Within ML-DFT-r2SCAN, Ga₄Se₃ (Pnnm) is found to have a hole effective mass m_h* of 0.4 m_e. Within ML-r2SCAN+rVV10, CuMgGaTe₃ (C222₁) is found to have a hole effective mass m_h* of 0.7 m_e. CuNiAl2S4 (Pmn21) was studied in ML-r2SCAN+rVV10, where its hole effective mass m_h* equals 2.5 m_e. Within ML-DFT-r2SCAN, LaTaZn2Te3O15 (C2/m) is found to have a hole effective mass m_h* of 3.1 m_e. CsBiSiSe4 (P21/c) was studied in ML-r2SCAN+rVV10, where its hole effective mass m_h* equals 1.8 m_e. MgCr₄In₂P₂O₁₅ (P1̄) was studied in ML-r2SCAN+U, where its hole effective mass m_h* equals 15 m_e. CuMgP₂O₇ (P2/c) was studied in ML-DFT-r2SCAN, where its hole effective mass m_h* equals 13 m_e. Within ML-r2SCAN+U, FeGeO(YO₃) (Pnma) is found to have a hole effective mass m_h* of 4 m_e. Within ML-r2SCAN+rVV10, PdSeO3 (P21/m) is found to have a hole effective mass m_h* of 2.0 m_e. olivine-type MgMnGeO₄ was studied in ML-r2SCAN+U, where its hole effective mass m_h* equals 9 m_e. Within ML-DFT-r2SCAN, lithium hexafluorotitanate (P3̄1m) is found to have a hole effective mass m_h* of 5 m_e. Co2Bi3Pb(PO4)6 (P1) was studied in ML-r2SCAN+U, where its hole effective mass m_h* equals 8 m_e. K4HBr5 (I4) was studied in ML-r2SCAN+rVV10, where its hole effective mass m_h* equals 6 m_e. Within ML-r2SCAN+rVV10, Cs2KScCl6 (P21/c) is found to have a hole effective mass m_h* of 12 m_e. Tl6W2TeO18 (P3) was studied in ML-r2SCAN+rVV10, where its hole effective mass m_h* equals 6 m_e. Within ML-r2SCAN+U, CaMnW₂O₈ (I4̄m2) is found to have a hole effective mass m_h* of 7 m_e. Within ML-r2SCAN+rVV10, NH4Cd2ClF4 (Pnma) is found to have a hole effective mass m_h* of 4 m_e. Ba₂PrSbO₆ (P2₁/c) was studied in ML-DFT-r2SCAN, where its hole effective mass m_h* equals 4 m_e. CsLiSiSeS2 (P-6) was studied in ML-r2SCAN+rVV10, where its hole effective mass m_h* equals 2.1 m_e. Ce6ZnCd2Br24 (P-3m1) was studied in ML-r2SCAN+U+rVV10, where its hole effective mass m_h* equals 48 m_e. AcAsO₃ (P2₁/m) (carriers: holes) was studied in ML-HSE06 with spin-orbit coupling where it matters, averaged at 300 K, over all directions, where its average hole effective mass (HSE06) equals 1.2 m_e. Within ML-DFT-r2SCAN, Ge₂TeWO₁₀ (Cm) is found to have a hole effective mass m_h* of 4 m_e. RbTlCu₂S₂ (Amm2) was studied in ML-r2SCAN+rVV10, where its hole effective mass m_h* equals 0.9 m_e. Within ML-r2SCAN+rVV10, MnNClO₄ (P2₁) is found to have a hole effective mass m_h* of 7 m_e. Within ML-r2SCAN+rVV10, K3ScP2 (Ibam) is found to have a hole effective mass m_h* of 1.1 m_e. CaAlGaP4 (P2/m) was studied in ML-DFT-r2SCAN, where its hole effective mass m_h* equals 0.5 m_e. HfGaGe₂N₅ (P1̄) was studied in ML-HSE06 with spin-orbit coupling where it matters, averaged at 300 K, over all directions, where its average hole effective mass (HSE06) equals 1.4 m_e. Sm2Ge2O7 (P-1) was studied in ML-DFT-r2SCAN, where its hole effective mass m_h* equals 11 m_e. strontium nitride (Pbam) was studied in ML-DFT-r2SCAN, where its hole effective mass m_h* equals 2.7 m_e. TaTlIn₄SnSe₉ (Cm) was studied in ML-r2SCAN+rVV10, where its hole effective mass m_h* equals 1.2 m_e. Within ML-r2SCAN+rVV10, C₂₆H₃₂Cl₂N₄NiO₂ (P1̄) is found to have a hole effective mass m_h* of 19 m_e. Within ML-DFT-r2SCAN, SrZn₂InP₃ (P2/m) is found to have a hole effective mass m_h* of 0.5 m_e.